Machine-learning estimates, not calculations

a L21 Co2FeAl(110)/half-Heusler LiZnN(110) junction was studied in ML-estimated r2SCAN+rVV10 (remark: this method failed a lab check: work of separation), where its separation work equals 2.2 J/m². Within ML-estimated r2SCAN+rVV10, an orthorhombic Ba3P4(010)/cubic BP(100) junction is found to have a separation work of 1.2 J/m².